Machine-learning estimates, not calculations

Formula  Functional  Remark  Work of separation [J/m²]
film of hexagonal manganese antimonide (10-10) on cubic lutetium titanate (110)  ML-predicted r²SCAN+rVV10  this method failed a lab check: work of separation  0.61